{"compound": "SmCoSi2(131) surface", "space_group": "Cmcm", "method": "an ML model of the study of adsorption in HSE06 (starting from r2SCAN's structures)", "adsorption energy E_ads of H at the HSE06 level [eV]": -0.64}
{"compound": "NbIrSi(112) surface", "space_group": "Pnma", "method": "an ML model of the study of adsorption in HSE06 (starting from r2SCAN's structures)", "energy of adsorption of CO from the Heyd–Scuseria–Ernzerhof (HSE06) functional [eV]": -2.15}
{"compound": "CaLa3Ru", "space_group": "Pm-3m", "system": "(221) surface", "method": "ML-RPBE", "CO adsorption energy (RPBE) [eV]": -2.03}
{"compound": "Ba2Rh(11-20) surface", "space_group": "P6_3mc", "method": "an ML model of the study of adsorption in HSE06 (starting from r2SCAN's structures)", "adsorption energy E_ads of S at the HSE06 level [eV]": -2.84}
{"compound": "In4Cu6Ni6Pt9(212) surface", "space_group": "P4", "method": "ML-RPBE", "energy of sulfur adsorption with the revised Perdew–Burke–Ernzerhof (RPBE) functional [eV]": -1.49}
{"compound": "VMo4(110) surface", "space_group": "P4/mcc", "method": "ML-RPBE", "energy of hydrogen adsorption with the revised Perdew–Burke–Ernzerhof (RPBE) functional [eV]": -0.68}
{"compound": "Pb3TaIn2(001) surface", "space_group": "P4/mmm", "method": "an ML model of the study of adsorption in HSE06 (starting from r2SCAN's structures)", "adsorption energy E_ads of Cl at the HSE06 level [eV]": -0.62}
{"compound": "CuAuAl2(110) surface", "space_group": "Fm-3m", "method": "ML-RPBE", "energy of hydrogen adsorption with the revised Perdew–Burke–Ernzerhof (RPBE) functional [eV]": 0.08}
{"compound": "Zr3Nb2MoB4(122) surface", "space_group": "Amm2", "method": "an ML model of the study of adsorption in HSE06 (starting from r2SCAN's structures)", "energy of adsorption of CO from the Heyd–Scuseria–Ernzerhof (HSE06) functional [eV]": -3.06}
{"compound": "Rb4Hg5(001) surface", "space_group": "I4/m", "method": "an ML model of the study of adsorption in HSE06 (starting from r2SCAN's structures)", "adsorption energy E_ads of F at the HSE06 level [eV]": -1.30}
{"compound": "Mg6CdRh(0001) surface", "space_group": "P-6m2", "method": "an ML model of the study of adsorption in HSE06+D4 (starting from r2SCAN's structures)", "energy of adsorption of CO from the D4-corrected HSE06 hybrid functional [eV]": -0.88}
{"compound": "TiPd5N4", "space_group": "C2/m", "system": "(100) surface", "method": "ML-RPBE", "energy of nitrogen adsorption with the revised Perdew–Burke–Ernzerhof (RPBE) functional [eV]": 1.09}
{"compound": "Li5InCa", "space_group": "R3m", "system": "(0001) surface", "method": "ML-r²SCAN", "ΔE_O* (r2SCAN) [eV]": -2.83}
{"compound": "Sc8Ag2Zn(010) surface", "space_group": "C2/m", "method": "ML-RPBE", "energy of hydrogen adsorption with the revised Perdew–Burke–Ernzerhof (RPBE) functional [eV]": -1.02}
{"compound": "MnZn8MoRh2(102) surface", "space_group": "P4_1", "method": "ML-BEEF-vdW, on RPBE's structures", "BEEF-vdW nitrogen adsorption energy E_ads [eV]": -0.35}
{"compound": "LiCu2P2(001) surface", "space_group": "I4/mmm", "method": "ML-RPBE", "energy of nitrogen adsorption with the revised Perdew–Burke–Ernzerhof (RPBE) functional [eV]": 0.39}
{"compound": "Bi5Te2O12(10-1) surface", "space_group": "C2/m", "method": "an ML model of the study of adsorption in HSE06+D4 (starting from r2SCAN+rVV10's structures)", "O adsorption energy (HSE06+D4) [eV]": 2.22}
{"compound": "CBi2(001) surface", "space_group": "P2", "method": "ML-RPBE", "energy of hydrogen adsorption with the revised Perdew–Burke–Ernzerhof (RPBE) functional [eV]": 0.62}
{"compound": "Ca7Y5Os4O24(001) surface", "space_group": "I4", "method": "ML-r²SCAN", "r2SCAN Ead(H2O) [eV]": -1.18}
{"compound": "LuAuSi3(112) surface", "space_group": "I4mm", "method": "ML-r²SCAN", "ΔE_H* (r2SCAN) [eV]": -0.25}
{"compound": "Cr8O4N(01-12) surface", "space_group": "R-3m", "method": "an ML model of the study of adsorption in HSE06 (starting from r2SCAN's structures)", "adsorption energy E_ads of O at the HSE06 level [eV]": -1.14}
{"compound": "Hf15AgSi16(001) surface", "space_group": "Cm", "method": "ML-RPBE", "OH adsorption energy (RPBE) [eV]": -1.05}
{"compound": "Sc5IrPt5Zn(011) surface", "space_group": "Imm2", "method": "ML-RPBE", "energy of hydrogen adsorption with the revised Perdew–Burke–Ernzerhof (RPBE) functional [eV]": -0.57}
{"compound": "NaNiSn", "space_group": "P21/m", "system": "(101) surface", "method": "ML-RPBE", "energy of oxygen adsorption with the revised Perdew–Burke–Ernzerhof (RPBE) functional [eV]": 0.06}
{"compound": "Ca4Fe6Ni4Ge5(10-11) surface", "space_group": "P6_322", "method": "an ML model of the study of adsorption in HSE06 (starting from r2SCAN's structures)", "adsorption energy E_ads of H at the HSE06 level [eV]": -0.94}
{"compound": "Sc5Si3(0001) surface", "space_group": "P6_3/mcm", "method": "ML-r²SCAN", "r2SCAN Ead(COOH) [eV]": -3.25}
{"compound": "Ta4Os(10-10) surface", "space_group": "R-3m", "method": "ML-RPBE", "energy of oxygen adsorption with the revised Perdew–Burke–Ernzerhof (RPBE) functional [eV]": -2.43}
{"compound": "LaGe2Ga3(100) surface", "space_group": "Cmcm", "method": "an ML model of the study of adsorption in HSE06 (starting from r2SCAN's structures)", "adsorption energy E_ads of H at the HSE06 level [eV]": -0.04}
{"compound": "CoMg6Ga2(112) surface", "space_group": "P4/mmm", "method": "ML-RPBE", "energy of hydrogen adsorption with the revised Perdew–Burke–Ernzerhof (RPBE) functional [eV]": -0.39}
{"compound": "Hg2In2Te(01-12) surface", "space_group": "R-3m", "method": "an ML model of the study of adsorption in HSE06 (starting from r2SCAN's structures)", "energy of adsorption of H2O from the Heyd–Scuseria–Ernzerhof (HSE06) functional [eV]": -0.22}
{"compound": "ZnInGa(001) surface", "space_group": "C2/m", "method": "ML-r²SCAN", "ΔE_Cl* (r2SCAN) [eV]": -0.75}
{"compound": "Li2Mn4FeAlO8(010) surface", "space_group": "Cc", "method": "an ML model of the study of adsorption in HSE06+D4 (starting from r2SCAN's structures)", "H adsorption energy (HSE06+D4) [eV]": -0.16}